Ca2Pd2Sb2P3 (I-4m2, tetragonal), (112) face by ML-r2SCAN => E_vac − EF 4.23 eV
AgAlSiSe4 (I-4, tetragonal) by ML-r2SCAN and r2SCAN+rVV10 => static dielectric constant ε0 8.4
Pd7Se4(010) [P21212]/K3OI(100) [Pm-3m] by ML-r2SCAN+rVV10 with HSE06 band edges (remark: this method failed a lab check) => n-type SBH 0.78 eV
Rb2Ba2UO6 (C2/m, monoclinic), antisite Ba on the Rb sublattice (Ba_Rb) by ML-r2SCAN with HSE06 band edges (remark: further charges may be stable) => (+1/0) charge transition level above the VBM 3.05 eV
GaP(110) [F-43m]/NaNO3(10-11) [R-3c] by ML-r2SCAN+rVV10 with HSE06 band edges => Ev(GaP) - Ev(NaNO3) 3.19 eV
FrCs4Br5 (P1, triclinic) by ML-HSE06 => predicted bandgap energy 5.30 eV
CaLu4Be5O12 (I4mm), (110) surface by ML-r2SCAN => γ_surf 1.38 J m-2
Ba2Ge(BF4)2F6 (R3, rhombohedral), (10-14) face by ML-r2SCAN => γ_surf 0.29 J m-2
Li2O (Fm-3m), Cu on Li's site by ML-r2SCAN with HSE06 band edges (remark: further charges may be stable) => (0/-1) charge transition level above the VBM 6.47 eV
Bi2O2Se(101) [I4/mmm]/CsS(010) [Immm] by ML-r2SCAN+rVV10 with HSE06 band edges => Ev(Bi2O2Se) - Ev(CsS) -0.20 eV
Sc21Ti14Mo3N36 (P-6, hexagonal) by ML-r2SCAN => shear modulus μ 174 GPa
Rh contact to diamond(111) by ML-r2SCAN with HSE06 band edges (remark: this method failed a lab check) => n-type SBH 4.31 eV
Cs2AgScF6 (Fm-3m, cubic) by ML-r2SCAN => shear modulus μ 15.4 GPa
HoZn2 (P6/mmm, hexagonal), (10-10) face by ML-r2SCAN => E_vac − EF 4.43 eV
monolayer InSe on Pd(100) by ML-r2SCAN+rVV10 => unrelaxed separation energy per unit area 1.38 J m-2
Ga4PdO8 (C2/m, monoclinic) by ML-r2SCAN => shear modulus μ 70 GPa
bilayer NbOsTe4 by ML-r2SCAN+rVV10 (remark: this method failed a lab check) => separation energy per unit area 0.374 J m-2
TiC(100) [Fm-3m] covered by WSe2(0001) [P63/mmc] by ML-r2SCAN+rVV10 (remark: this method failed a lab check) => work of separation per unit area 0.47 J m-2
HfO2(100) [P42/nmc]/Cs2P3(111) [Fmmm], coincidence cell 2 by ML-r2SCAN+rVV10 with HSE06 band edges => Ev(HfO2) - Ev(Cs2P3) -3.44 eV
GeTe2 (Pbcn, orthorhombic) by ML-r2SCAN => compression modulus 13.6 GPa
fcc Ga, single molybdenum impurity atom by ML-r2SCAN => E_sol relative to the pure solute element 0.18 eV
YHf2N3 (I4/mmm, tetragonal) by ML-r2SCAN => ΔEf -1.89 eV atom⁻¹
Ag5CuZn3 (I4mm, tetragonal) by ML-r2SCAN => shear modulus μ 26.4 GPa
Lu2CrH6 (Fm-3m, cubic) by ML-r2SCAN => electron effective mass m* 0.90 mₑ